Output of a DFT surrogate for known or invented materials

compound	symmetry	theory	predicted band gap [eV]
Ba2CdGa3Al4	P-4m2	ML-r²SCAN	0.00
Ba9Sr6Nb10O40	Fmmm	ML-r²SCAN	2.56
SbSiZr	P4/nmm	ML-r²SCAN	0.00
CoPt₅V₂	I4/mmm	ML-r²SCAN	0.00